Neural-network predictions (not simulated directly)

Sb3As5O20 (P4) by ML-DD-r2SCANH with spin-orbit coupling -> estimated band gap 5.2 eV
LaScO3/Sr0.5Ba0.5TiO3 interface on a (001) YAl0.5Sc0.5O3 substrate by an ML model of a dielectric-dependent hybrid with spin–orbit coupling (remark: this method failed a lab check) -> band offset VBM(LaScO3) − VBM(Ba0.5Sr0.5TiO3) -0.2 eV
amorphous As76Al14Ti10 oxide by ML-r²SCAN (remark: a learned potential made the glass) -> form. energy -2.1 eV/atom
Cu2WTe2Se2 (Fmm2) by ML-r²SCAN -> shear modulus G 15 GPa